# Estimates from a network trained on simulations for possibly hypothetical materials (not simulated directly)

With ML-DFT (r2SCAN), we obtain for crystalline HfW in contact with ZrO₂, interfacial oxygen 7 nm⁻² (remark: a learned potential made the glass) a work of separation W_sep without relaxation of 3.75 J m-2.
Calculations on Ga₃Co in contact with ZrO₂ with ML-DFT (r2SCAN) (remark: a learned potential made the glass) yield a work of separation W_sep without relaxation of 0.77 J m-2.
With ML-DFT (r2SCAN), we obtain for crystalline Y in contact with ZrO₂ (remark: a learned potential made the glass) a work of separation W_sep without relaxation of 5.00 J m-2.
Calculations on Ga₃Al in contact with ZrO₂ with ML-DFT (r2SCAN) (remark: a learned potential made the glass) yield a work of separation W_sep without relaxation of 1.42 J m-2.
Calculations on largely disordered Ta₃Be in contact with HfO₂ with ML-DFT (r2SCAN) (remark: a learned potential made the glass) yield a work of separation W_sep without relaxation of 3.70 J m-2.
With ML-DFT (r2SCAN), we obtain for crystalline RuTa in contact with HfO₂ (remark: a learned potential made the glass) a work of separation W_sep without relaxation of 3.42 J m-2.
With ML-DFT (r2SCAN), we obtain for Hf₃Ti in contact with HfSiO₄ (remark: a learned potential made the glass) a work of separation W_sep without relaxation of 3.20 J m-2.
Calculations on V₃Al in contact with HfO₂ with ML-DFT (r2SCAN) (remark: a learned potential made the glass) yield a work of separation W_sep without relaxation of 2.67 J m-2.
Calculations on Os3Ru on amorphous HfO2 with ML-DFT (r2SCAN) (remark: a learned potential made the glass) yield a work of separation W_sep without relaxation of 2.18 J m-2.
Calculations on crystalline Ta₃WN₄ in contact with HfO₂, interfacial oxygen 7 nm⁻² with ML-DFT (r2SCAN) (remark: a learned potential made the glass) yield a work of separation W_sep without relaxation of 4.28 J m-2.
Calculations on Cd3Mg on amorphous HfO2 with ML-DFT (r2SCAN) (remark: a learned potential made the glass) yield a work of separation W_sep without relaxation of 1.35 J m-2.
With ML-DFT (r2SCAN), we obtain for crystalline Pt₃MoC₄ in contact with ZrO₂ (remark: a learned potential made the glass) a work of separation W_sep without relaxation of 1.97 J m-2.
With ML-DFT (r2SCAN), we obtain for HfIr on amorphous HfO2 with 2 O/nm² between them (remark: a learned potential made the glass) a work of separation W_sep without relaxation of 4.06 J m-2.
With ML-DFT (r2SCAN), we obtain for crystalline Ag₃Re in contact with ZrO₂, interfacial oxygen 2 nm⁻² (remark: a learned potential made the glass) a work of separation W_sep without relaxation of 1.79 J m-2.
Calculations on Ca3Ta on amorphous HfO2 with ML-DFT (r2SCAN) (remark: a learned potential made the glass) yield a work of separation W_sep without relaxation of 2.95 J m-2.
With ML-DFT (r2SCAN), we obtain for crystalline TiWN2 on amorphous HfO2 (remark: a learned potential made the glass) a work of separation W_sep without relaxation of 2.35 J m-2.
With ML-DFT (r2SCAN), we obtain for crystalline OsYN₂ in contact with Al₂O₃, interfacial oxygen 7 nm⁻² (remark: a learned potential made the glass) a work of separation W_sep without relaxation of 3.15 J m-2.
Calculations on largely disordered Hf₃Sb in contact with ZrO₂ with ML-DFT (r2SCAN) (remark: a learned potential made the glass) yield a work of separation W_sep without relaxation of 3.77 J m-2.
Calculations on largely disordered PtY in contact with SiO₂ with ML-DFT (r2SCAN) (remark: a learned potential made the glass) yield a work of separation W_sep without relaxation of 2.79 J m-2.
With ML-DFT (r2SCAN), we obtain for TlPb on amorphous HfO2 (remark: a learned potential made the glass) a work of separation W_sep without relaxation of 0.26 J m-2.
Calculations on Hf3Ta on amorphous Al2O3 with ML-DFT (r2SCAN) (remark: a learned potential made the glass) yield a work of separation W_sep without relaxation of 3.98 J m-2.
With ML-DFT (r2SCAN), we obtain for Cr₃Cd in contact with ZrO₂ (remark: a learned potential made the glass) a work of separation W_sep without relaxation of 1.20 J m-2.
Calculations on Ag₃Bi in contact with SiO₂ with ML-DFT (r2SCAN) (remark: a learned potential made the glass) yield a work of separation W_sep without relaxation of 0.04 J m-2.
Calculations on W3Mg on amorphous HfO2 with ML-DFT (r2SCAN) (remark: a learned potential made the glass) yield a work of separation W_sep without relaxation of 2.44 J m-2.